ML estimates:

When Cl diffusing interstitially in tetragonal lutetium oxychloride (LuOCl) (P4/nmm, tetragonal) (path: the easiest) is calculated with ML-r²SCAN+rVV10 on a learned potential's paths, the activation barrier for hopping is 0.09 eV.